Estimates for ideal, clean interfaces

{"formula": "Pnma PtSi(101) on P6/mmm LaGa2(0001)", "xc": "ML-estimated r²SCAN+rVV10", "interfacial work of separation [J/m2]": 2.9}
{"formula": "InS (010) covered by Na2S (111)", "xc": "ML-estimated r²SCAN+rVV10", "interfacial work of separation [J/m2]": 0.4}
{"formula": "V (110) covered by NbAs (101)", "xc": "ML-estimated r²SCAN+rVV10", "interfacial work of separation [J/m2]": 4}
{"formula": "Nb21S8 (100) covered by Nb3B2 (110)", "xc": "ML-estimated r²SCAN+rVV10", "interfacial work of separation [J/m2]": 4.2}
{"formula": "Th3N4 (0001) covered by Ag2SiS3 (10-1)", "xc": "ML-estimated r²SCAN+rVV10", "interfacial work of separation [J/m2]": 0.7}
{"formula": "BaS (100) covered by ZnSnSb2 (100)", "xc": "ML-estimated r²SCAN+rVV10", "interfacial work of separation [J/m2]": 0.3}
{"formula": "MoSe2 (0001) covered by CuCrO2 (11-20)", "xc": "ML-estimated r²SCAN+rVV10", "interfacial work of separation [J/m2]": 0.6}
{"formula": "BaSb2O6 (10-11) covered by Ta6S (10-1)", "xc": "ML-estimated r²SCAN+rVV10", "remark": "this method failed a lab check: work of separation", "interfacial work of separation [J/m2]": 3.7}
{"formula": "Ama2 Sr2SnS4(100) on P213 ZrOS(110)", "xc": "ML-estimated r²SCAN+rVV10", "interfacial work of separation [J/m2]": 0.8}
{"formula": "I41/amd YSi2(001) on Cmcm NbB(111)", "xc": "ML-estimated r²SCAN+rVV10", "interfacial work of separation [J/m2]": 3.6}
{"formula": "cubic LaAlO3 (110) covered by YSi (111)", "xc": "ML-estimated r²SCAN+rVV10", "remark": "this method failed a lab check: work of separation", "interfacial work of separation [J/m2]": 1.5}
{"formula": "YOF (0001) covered by NiSi (011)", "xc": "ML-estimated r²SCAN+rVV10", "remark": "this method failed a lab check: work of separation", "interfacial work of separation [J/m2]": 0.6}